Surrogate-model predictions

Gd$_2$Ti$_2$O$_7$ (110) (Fd$\bar{3}$m) with a ScAlO$_3$ (100) (Pnma) overlayer by ML-predicted r²SCAN+rVV10 => work of separation 1.29 J/m²
SnS$_2$ (0001) (P$\bar{3}$m1) with an In$_2$Ge$_2$O$_7$ (010) (C2/m) overlayer by ML-predicted r²SCAN+rVV10 => work of separation 0.34 J/m²
AlGaN$_2$ (100) (Pmc2$_1$) [wurtzite (11-20)] with a CaMoO$_4$ (001) (I4$_1$/a) overlayer by ML-predicted r²SCAN+rVV10 => work of separation 2.24 J/m²
TaN (100) (Fm$\bar{3}$m) with a PaAs$_2$ (001) (P4/nmm) overlayer by ML-predicted r²SCAN+rVV10 => work of separation 1.45 J/m²
YAg (111) (Pm$\bar{3}$m) with a HfB$_{12}$ (111) (Fm$\bar{3}$m) overlayer by ML-predicted r²SCAN+rVV10 => work of separation 3.75 J/m²
BaH$_2$ (100) (Pnma) with an IrO$_2$ (100) (P4$_2$/mnm) overlayer by ML-predicted r²SCAN+rVV10 (remark: this method failed a lab check: work of separation) => work of separation 2.98 J/m²
MgTe$_2$ (100) (Pa$\bar{3}$) with a Ta$_4$N$_5$ (001) (I4/m) overlayer by ML-predicted r²SCAN+rVV10 (remark: this method failed a lab check: work of separation) => work of separation 1.01 J/m²
Ge (111) (Fd$\bar{3}$m) with a BaS$_3$ (101) (P$\bar{4}$2$_1$m) overlayer by ML-predicted r²SCAN+rVV10 => work of separation 1.01 J/m²
YB$_2$ (10$\bar{1}$1) (P6/mmm) with a Rh (100) (Fm$\bar{3}$m) overlayer by ML-predicted r²SCAN+rVV10 => work of separation 4.32 J/m²
ThSe$_2$ (101) (Pnma) with a LiGa (110) (Fd$\bar{3}$m) overlayer by ML-predicted r²SCAN+rVV10 (remark: this method failed a lab check: work of separation) => work of separation 0.91 J/m²
P4/mmm CuAu(001) on Immm CsS(011) by ML-predicted r²SCAN+rVV10 (remark: this method failed a lab check: work of separation) => work of separation 1.25 J/m²
SnWO$_4$ (010) (Pnna) with a MoS$_2$ (0001) (P6$_3$/mmc) overlayer by ML-predicted r²SCAN+rVV10 => work of separation 0.2 J/m²
MoO$_2$ (010) (P2$_1$/c) with a NbTe$_2$ (20$\bar{1}$) (C2/m) overlayer by ML-predicted r²SCAN+rVV10 => work of separation 0.34 J/m²
TiW (111) (Fd$\bar{3}$m) [bcc (111)] with an ErMg (111) (Pm$\bar{3}$m) overlayer by ML-predicted r²SCAN+rVV10 => work of separation 3.62 J/m²
Pm-3m HoHg(100) on R-3c Ti2O3(0001) by ML-predicted r²SCAN+rVV10 => work of separation 2.95 J/m²
HfB$_2$ (10$\bar{1}$1) (P6/mmm) with a Cr (100) (Im$\bar{3}$m) overlayer by ML-predicted r²SCAN+rVV10 => work of separation 3.97 J/m²
NiAl (111) (Pm$\bar{3}$m) with a NbSi$_2$ (0001) (P6$_2$22) overlayer by ML-predicted r²SCAN+rVV10 => work of separation 3.98 J/m²
Cr (100) (Im$\bar{3}$m) with a NiAs (10$\bar{1}$1) (P6$_3$/mmc) overlayer by ML-predicted r²SCAN+rVV10 => work of separation 3.46 J/m²
Pm-3m HoRh(111) on P42/mnm MoO2(101) by ML-predicted r²SCAN+rVV10 => work of separation 2.97 J/m²
MgB$_2$ (10$\bar{1}$1) (P6/mmm) with a Co$_2$Si (001) (Pnma) overlayer by ML-predicted r²SCAN+rVV10 => work of separation 3.45 J/m²
BeAl$_2$O$_4$ (100) (Pnma) with an InPS$_4$ (100) (I$\bar{4}$) overlayer by ML-predicted r²SCAN+rVV10 => work of separation 0.56 J/m²
interface between Ni (111) and Ta-ended TaN (10$\bar{1}$1) (tungsten carbide structure) by ML-predicted r²SCAN+rVV10 (remark: this method has passed no lab check, and failed one on pairs that react) => work of separation 4.58 J/m²
V$_2$MoO$_8$ (010) (Cmm2) with a LaTe (100) (Fm$\bar{3}$m) overlayer by ML-predicted r²SCAN+rVV10 (remark: this method failed a lab check: work of separation) => work of separation 2.8 J/m²
Pd$_2$Si (11$\bar{2}$1) (P$\bar{6}$2m) with a Ni$_2$Si (001) (Pnma) overlayer by ML-predicted r²SCAN+rVV10 => work of separation 3.13 J/m²